Estimated by a model fitted to DFT

Fm-3m NbN(100) on Pm-3m CuAu3(100) by estimated r²SCAN+rVV10 => work of separation 2.03 J m⁻²
P-3m1 Nd2O2S(0001) on P2/c ZnWO4(110) by estimated r²SCAN+rVV10 => work of separation 1.19 J m⁻²
marcasite-type CuSe$_2$(010) on top of tetragonal TiGa$_3$(101) by estimated r²SCAN+rVV10 => work of separation 1.96 J m⁻²
orthorhombic AuSn$_4$(010) on top of cubic Sc$_3$InN(110) by estimated r²SCAN+rVV10 => work of separation 2.03 J m⁻²
cubic NiAl(110) on top of tetragonal Ta$_2$Ni(110) by estimated r²SCAN+rVV10 => work of separation 4.2 J m⁻²
tetragonal Mo$_3$B$_2$(100) on top of α-Ge$_3$N$_4$(10$\bar{1}$0) by estimated r²SCAN+rVV10 (remark: this method failed a lab check: work of separation) => work of separation 3.48 J m⁻²
Heusler Co$_2$MnGe(110) on top of hexagonal Nb$_3$S$_4$(10$\bar{1}$0) by estimated r²SCAN+rVV10 => work of separation 1.98 J m⁻²
BaF$_2$(110) with a Cu(111) overlayer by estimated r²SCAN+rVV10 (remark: this method failed a lab check: a work of adhesion's change between two substrates) => work of separation 0.38 J m⁻²